Estimates, from a fitted model

For each compound: ML-estimated bandgap [electronvolts]; ML-estimated ΔH_f [eV atom⁻¹]; ML-estimated thermal conductivity λ [W/(m K)]; ML-estimated highest optical phonon frequency [wavenumbers]
K2TaAgS3.92Se0.08: 2.7 -1.1 0.81 440
K2Mn3As6H6O16: 3.7 -1.5 1.65 1600
Ba2Zn0.2Sb1.6Gd0.4S5.2: 2.0 -1.5 0.56 370
Nd4S3O4: 2.6 -3.1 3.34 500
H4BrClO4: 4.8 -0.32 1.00 3100
ScCu0.98Ag0.02S2: 1.9 -1.5 2.31 370
Ba3SmInSe6: 2.2 -1.9 0.55 230
Tl1.94Br0.06O3: 2.4 -0.79 2.59 600